Estimated by a model fitted to DFT

At the estimated HSE06 level, the (S<sub>O</sub>–Ag<sub>Hf</sub>) defect complex in monoclinic hafnia shows an E<sub>b</sub> (positive = bound) for Ag<sub>Hf</sub><sup>1-</sup> + S<sub>O</sub><sup>6+</sup> -> (Ag<sub>Hf</sub>–S<sub>O</sub>)<sup>5+</sup> of 4.33 eV.